compound  symmetry  system  theory  remark  result
Hf4VSi3  I4/mcm  (111) surface  ML-DFT-r2SCAN  -  work function φ 3.95 eV
ordered Cs0.25Na0.75PaO3  #1  -  ML-DFT-r2SCAN  -  conduction-band effective mass 21.1 m_e
non-crystalline indium hafnium tin zinc oxide (Hf/(In+Hf+Sn+Zn) = 0.21, Sn/(In+Hf+Sn+Zn) = 0.21, Zn/(In+Hf+Sn+Zn) = 0.13)  -  -  ML-r2SCAN+rVV10  a learned potential made the glass  energy of formation ΔE_f -2.20 eV/atom
C6 Er1 Ga6 Sc1  #6  -  ML-DFT-HSE06  -  high-frequency dielectric constant ε_∞ 8.9
Fe4 Ge1 Re1 Rh3 Zr2  #99  -  ML-DFT-PBEsol  -  bulk elastic modulus 216 GPa
V3Sn contact on AlN(0001)  -  -  ML-DFT-r2SCAN  -  specific interfacial energy 2.18 J/m²
Ba4 Cl6 O1  #186  -  ML-DFT-HSE06  -  estimated E_g 6.00 eV
Cs2Cd3S4  Ibam  -  ML-DFT-r2SCAN  -  conduction-band effective mass 0.273 m_e
Al1 Pd2 Sn1  #123  -  ML-DFT-r2SCAN  -  estimated E_g 0.00 eV
non-crystalline Se-Sb-In-S (38 at.% Sb, 8 at.% In and 8 at.% S, balance Se)  -  -  ML-r2SCAN+rVV10  a learned potential made the glass  volumetric mass density 5.28 g/cm3
V3Ir contact on Si(001), with interfacial Zn  -  -  ML-DFT-r2SCAN  -  specific interfacial energy 0.99 J/m²
B1 Ir1 Ni2  #62  -  ML-DFT-r2SCAN  -  enthalpy of formation -0.16 eV/atom
MgWO4(−111) covered by TiAl(101)  -  -  ML-r2SCAN+rVV10 with HSE06 band edges  -  n-type barrier height 0.61 eV
ZnCd2SnAs6  C2  -  ML-DFT-HSE06  -  estimated E_g 0.79 eV
ordered Ba0.5Ca0.5Mn2  #164  -  ML-DFT-r2SCAN  -  bulk elastic modulus 29.8 GPa
MoSi2(110)–SnS2 monolayer interface  -  -  ML-r2SCAN+rVV10 with HSE06 band edges  this method failed a lab check  n-type barrier height 0.32 eV
Cd0.8125Mg0.1875S0.0625Te0.9375/MgTe on CdTe(110)  -  -  ML-HSE06 + spin-orbit coupling  this method failed a lab check  VBO (Cd0.8125Mg0.1875S0.0625Te0.9375 − MgTe) 0.52 eV
CoSi2(111) on top of CuGaS2(101)  -  -  ML-r2SCAN+rVV10  this method failed a lab check  interface separation energy 1.26 J/m²
C1 Mg2  #225  B incorporated on the C sublattice (B(C)), in the growth limit that most favours this defect  ML-r2SCAN with HSE06 band edges  further charges may be stable  formation energy with the Fermi level at midgap 1.71 eV
KBiClF3  Cm  -  ML-DFT-HSE06  -  high-frequency dielectric constant ε_∞ 2.74
Ba1 O5 Pb1 Zr1  #2  Pb–Zr antisite pair, charge: 0  ML-DFT-r2SCAN  -  energy cost of swapping two nearby atoms 0.64 eV
CaMg3TiN4  I41/a  Ho on Ca's site, in the growth that favours it most  ML-r2SCAN with HSE06 band edges  further charges may be stable  formation energy with the Fermi level at midgap -0.01 eV
Li9Bi3I2O13  R-3  -  ML-r2SCAN+rVV10  -  conduction-band effective mass 1.12 m_e
Mg(0001)–GeS monolayer interface  -  -  ML-r2SCAN+rVV10  -  unrelaxed interfacial cleavage energy 0.69 J/m²